Predictions of a model fitted to DFT

InTa3O9 [C2]; ML-r²SCAN; largest harvesting figure 16.19 GPa
Rb6HgO4 [P63mc]; ML-r2SCAN+rVV10 and r2SCAN; largest harvesting figure 0.29 GPa